Estimates, from a fitted model

# ML-estimated band-gap energy [eV]; ML-estimated incompressibility [GPa]; ML-estimated formation enthalpy [eV/atom]
Li4SrSeCo2O9 is 2.14 86 -1.91
MnPt(GeN2)2 is 1.72 172 -0.19
Zn0.3Sr0.7Ir4In2Ge4 is 0.34 150 -0.47
K0.85Cs0.15Br is 6.92 14.7 -2.04
KNa2BiH6 is 2.50 15.9 -0.17
Ca2Si0.94Eu0.06O4 is 5.00 109 -3.43
Ni0.97Ba0.03PS3 is 1.67 32.4 -0.48
P-3 K2SnAs1.9Sb0.1S6 is 1.86 22.1 -0.69
KIBr4 is 2.05 10.6 -0.81
P-31c BAg(GeSe3)2 is 1.95 31.8 -0.28
LiGdS2 is 3.37 50 -2.07
SrH4F2O2 is 8.06 39.6 -2.07
I-4 Cu2TeSnSe4 is 0.65 51 -0.29
Ba4Li2Ag6SnS10 is 2.00 47.7 -1.19
Ca3Al2Sb4 is 0.97 42.2 -0.81
Mn3Ru2SeS10 is 1.07 74 -0.65
BiOBr0.79I0.21 is 2.07 42.4 -1.14
SrCe2BeS5 is 2.38 67 -2.21
Ba3Ta2Zn0.2Cd0.8O9 is 4.25 139 -3.10
CsAlSn2Se6 is 2.11 20.1 -0.82
AlGaBaS4 (I-4, #82) is 4.27 38.0 -1.61
R-3m Nd2Te0.75S2.25 is 2.18 64 -2.22
PtIn2PbS5 is 1.32 60 -0.61
Br16PdS15 is 1.96 8.5 -0.18
In0.3Ga1.7HgSe4 is 1.88 39.6 -0.61
Zn0.3Cd0.7Te is 1.70 43.6 -0.52
Ca2Sb3 is 0.79 40.6 -0.82
Li0.75Cr0.25O is 1.32 57 -2.20
PRuS0.5Te0.5 is 1.01 147 -0.57
In21.59Bi4.41S38 is 1.67 45.9 -0.63
Ba0.7Sr1.3ZnWO6 is 3.60 135 -2.72
Pnnm Mg2.97Mn0.03B2O6 is 6.17 138 -3.00